Compound; Space group; Theory; Pugh's ductility index (B/G)
tetragonal uranium osmium nitride U2OsN2; No. 139; ML-r2SCAN meta-GGA; 2.8
Fe5Co4Sn; C2/m; ML-r2SCAN meta-GGA; 1.8
triclinic C6H12MnO14As2; No. 2; ML-r²SCAN+U+rVV10; 2.0
tetragonal manganese gallium oxide Mn4Ga2O; No. 139; ML-r2SCAN meta-GGA; 1.9